ZrCr<sub>6</sub>Ge<sub>6</sub> (space group Amm2) by ML-r²SCAN -> unscreened plasma frequency 1.5 eV
In<sub>3</sub>Fe<sub>2</sub>Ag (space group P4/mmm) by ML-r²SCAN -> unscreened plasma frequency 3.8 eV